ML-r2SCAN+rVV10 predicts that YZn(110)/NaErS$_2$(0001) (remark: this method failed a lab check) has a work of separation of 0.60 J/m2.
ML-r2SCAN+rVV10 predicts that VNi$_3$(101)/bismuth telluride (0001), fit 2 (remark: this method failed a lab check) has a work of separation of 2.55 J/m2.
ML-r2SCAN+rVV10 predicts that sodium chloride (100)/barium stannate (100) (remark: this method failed a lab check) has a work of separation of 0.94 J/m2.
ML-r2SCAN+rVV10 gives R-3m KErTe2(10-14) on F-43m TeCoBi(110) (remark: this method failed a lab check) a work of separation of 0.59 J/m2.